Estimates from a network trained on simulations:

Ni<sub>3</sub>CuSb<sub>2</sub>(PO<sub>4</sub>)<sub>6</sub> (R3) was studied in ML-r2SCAN+U, where its maximum sphere-projected spin moment equals 1.8 μ_B. Within ML-r²SCAN, Mg9Be3Zn4S16 (C2) is found to have a highest LO phonon frequency at Γ of 537 cm⁻¹. Within ML-r²SCAN, B5Ge (Immm) is found to have a net magnetization of 0.00 μB per atom. Within ML-r2SCAN+rVV10, K<sub>9</sub>Ce<sub>4</sub>Y<sub>7</sub>Te<sub>16</sub>S<sub>6</sub> (P312) is found to have an estimated minimum vertical gap between the valence and conduction bands of 0.5 eV. V<sub>3</sub>Y<sub>3</sub>Ni<sub>2</sub> (R3m) was studied in ML-r²SCAN, where its R at λ = 633 nm equals 56 %. Within ML-r2SCAN+rVV10 shifted to the HSE06 gap, Ba<sub>3</sub>GaSb<sub>3</sub> (Cmce) is found to have a RI (long-wavelength limit) of 3.2. Within ML-r2SCAN+rVV10 and HSE06, UO<sub>2</sub>Cl (Cmcm) is found to have a RI of 2.1. C<sub>28</sub>H<sub>22</sub>Cd<sub>3</sub>O<sub>20</sub>N<sub>4</sub> (P-1) was studied in ML-r2SCAN+rVV10, where its incompressibility K equals 23 GPa. Within ML-r2SCAN+rVV10, amorphous Si<sub>0.83</sub>Mg<sub>0.09</sub>Ge<sub>0.08</sub>O<sub>x</sub> (remark: a learned potential made the glass) is found to have a mean number of nearest neighbours around a cation of 4.0. Y<sub>3</sub>Zr<sub>2</sub>NbN<sub>6</sub> (C2/m) was studied in ML-r²SCAN, where its visible transmittance T<sub>vis</sub> at a film thickness of 10 nm equals 72 %. Within ML-r2SCAN+rVV10, TiIr<sub>3</sub>C<sub>4</sub>O<sub>16</sub> (Imma) is found to have a volume of 11 Å³ per atom. tetragonal AgAlSe<sub>2</sub>(101) with a tetragonal BaO<sub>2</sub>(001) overlayer was studied in ML-r2SCAN+rVV10 with HSE06 band edges, where its CBO (BaO<sub>2</sub> − AgAlSe<sub>2</sub>) equals 1.1 eV. Sc<sub>3</sub>Zn<sub>9</sub>Ni<sub>3</sub>Pd<sub>5</sub> (P2<sub>1</sub>) was studied in ML-r²SCAN, where its R at λ = 650 nm equals 62 %. Within ML-r²SCAN, ThZr<sub>2</sub>Al (R-3m) is found to have a bulk resistivity times mean free path along the axis where the product is largest of 16 ×10⁻¹⁶ Ω m². Within ML-HSE06 + spin-orbit coupling, the AlSb/AlAs heterojunction on GaSb(110) is found to have an estimated E<sub>g</sub>(AlAs) of 1.0 eV. Ag<sub>8</sub>TeF<sub>6</sub> (R-3) was studied in ML-r2SCAN + spin-orbit coupling, where its E<sub>g</sub> (r2SCAN+SOC) equals 0.3 eV.